# Approximate values from a learned model

When LiBaFeF6 (space group P21/c) is calculated with ML-HSE06, the estimated Eg is 5.23 eV.
We ran ML-r2SCAN on pyrochlore Gd2Pd2O7 (remark: without LO-TO splitting) and found that its highest-frequency Γ mode without LO–TO splitting is 635 1/cm.
We ran ML-r2SCAN+rVV10 on Na5PS4Br2 (space group Amm2) and found that its effective mass of electrons is 0.91 m0.
When the interface between Sr (111) and CaWO4 (001) (scheelite structure) is calculated with ML-r2SCAN+rVV10 (remark: this method failed a lab check), the work of separation is 0.93 J m-2.
When In3PS3 (space group Pmn21) is calculated with ML-r2SCAN and r2SCAN+rVV10, the ε(0) is 11.2.
We ran ML-r2SCAN+rVV10 on melt-quenched amorphous Ta2O5–Bi2O3–P2O5 (47 mol% Ta2O5, 34 mol% Bi2O3, 19 mol% P2O5) (remark: a learned potential made the glass) and found that its energy of formation ΔEf is -2.46 eV per atom.
We ran ML-r2SCAN+rVV10 on U2Ti3Sn3MoO21 (space group P-1) and found that its effective mass of a hole (m*h) is 2.97 m0.
We ran ML-r2SCAN on Ba2AlIn5SbIr (space group Pnma) and found that its plasma frequency is 2.61 eV.